Estimated by a model fitted to DFT

## Pnma diniobium carbide (201)/Fm-3m sodium bromide (100) stack
ML-estimated r²SCAN+rVV10 results
remark: this method failed a lab check: work of separation
W<sub>sep</sub>: 0.52 J m⁻²

## Pm-3m LaCd (111)/P6<sub>3</sub>/mmc molybdenum disulfide (0001) stack
ML-estimated r²SCAN+rVV10 results
remark: this method failed a lab check: work of separation
W<sub>sep</sub>: 1.33 J m⁻²

## TiN(001) on Ga2O3(0001) (corundum structure)
ML-estimated r²SCAN+rVV10 results
remark: this method failed a lab check: a work of adhesion's change between two substrates
W<sub>sep</sub>: 1.09 J m⁻²

## Pm-3m thorium monotelluride (110)/P-6m2 molybdenum phosphide (10-10) stack
ML-estimated r²SCAN+rVV10 results
W<sub>sep</sub>: 2.76 J m⁻²

## magnesium (0001) coating on dititanium nitride (101)
ML-estimated r²SCAN+rVV10 results
remark: this method has passed no lab check, and failed one on pairs that react
W<sub>sep</sub>: 2.07 J m⁻²

## P-6m2 tungsten mononitride (0001)/Pm-3n niobium-tin (111) stack
ML-estimated r²SCAN+rVV10 results
W<sub>sep</sub>: 5.26 J m⁻²

## Pnma PtSi(101) on Im-3m Nb(111)
ML-estimated r²SCAN+rVV10 results
W<sub>sep</sub>: 4.05 J m⁻²

## P63/mmc Pt2Si3(10-10) on I-42m Cu2CdSnS4(001)
ML-estimated r²SCAN+rVV10 results
remark: this method failed a lab check: work of separation
W<sub>sep</sub>: 0.84 J m⁻²

## P6<sub>3</sub>/mcm Sc<sub>5</sub>Si<sub>3</sub> (0001)/Fm-3m strontium fluoride (111) stack
ML-estimated r²SCAN+rVV10 results
remark: this method failed a lab check: work of separation
W<sub>sep</sub>: 0.81 J m⁻²

## Cmce gallium (100)/P3<sub>1</sub>21 selenium (10-10) stack
ML-estimated r²SCAN+rVV10 results
remark: this method failed a lab check: work of separation
W<sub>sep</sub>: 0.54 J m⁻²

## Fm-3m Co<sub>2</sub>MnGa (100)/P-43m copper niobium sulfide (100) stack
ML-estimated r²SCAN+rVV10 results
remark: this method failed a lab check: work of separation
W<sub>sep</sub>: 1.94 J m⁻²

## P6<sub>2</sub>22 tantalum digermanide (10-10)/Cc gallium(III) selenide (010) stack
ML-estimated r²SCAN+rVV10 results
remark: this method failed a lab check: work of separation
W<sub>sep</sub>: 1.49 J m⁻²

## Pm-3m HoTl (100)/Fm-3m ThGe (100) stack
ML-estimated r²SCAN+rVV10 results
W<sub>sep</sub>: 2.13 J m⁻²

## Fm-3m Co2MnSi(110) on P21/c MoO2(010)
ML-estimated r²SCAN+rVV10 results
W<sub>sep</sub>: 1.75 J m⁻²

## C2/m CuAl (11-2)/R-3m boron subarsenide (10-11) stack
ML-estimated r²SCAN+rVV10 results
remark: this method failed a lab check: work of separation
W<sub>sep</sub>: 2.25 J m⁻²

## P6<sub>3</sub>/mmc Ta<sub>2</sub>AlC (0001)/I4/mmm strontium orthotitanate (001) stack
ML-estimated r²SCAN+rVV10 results
remark: this method failed a lab check: work of separation
W<sub>sep</sub>: 1.37 J m⁻²

## P3<sub>1</sub>21 gallium arsenate (0001)/R-3m Ba<sub>3</sub>P<sub>2</sub>O<sub>8</sub> (0001) stack
ML-estimated r²SCAN+rVV10 results
W<sub>sep</sub>: 1.17 J m⁻²

## Fd-3m LaRu<sub>2</sub> (110)/P6/mmm scandium diboride (10-11) stack
ML-estimated r²SCAN+rVV10 results
W<sub>sep</sub>: 3.7 J m⁻²

## Pm-3m ScAl3(100) on P63/mmc MnBi(10-10)
ML-estimated r²SCAN+rVV10 results
W<sub>sep</sub>: 1.44 J m⁻²

## P4/nmm TaMoN (001)/P-3m1 magnesium chloride (0001) stack
ML-estimated r²SCAN+rVV10 results
remark: this method failed a lab check: work of separation
W<sub>sep</sub>: 0.43 J m⁻²

## chromium (110) coating on rutile-type germanium dioxide (101)
ML-estimated r²SCAN+rVV10 results
remark: this method failed a lab check: a work of adhesion's change between two substrates
W<sub>sep</sub>: 3.53 J m⁻²

## P6<sub>3</sub>/mcm Hf<sub>5</sub>Si<sub>3</sub> (10-10)/Fm-3m zirconium nitride (100) stack
ML-estimated r²SCAN+rVV10 results
W<sub>sep</sub>: 3.08 J m⁻²

## Fd-3m LaRu<sub>2</sub> (110)/Fm-3m yttrium dodecaboride (110) stack
ML-estimated r²SCAN+rVV10 results
W<sub>sep</sub>: 4.73 J m⁻²

## I-4 trinickel phosphide (110)/Pm-3m AuZn (110) stack
ML-estimated r²SCAN+rVV10 results
W<sub>sep</sub>: 2.4 J m⁻²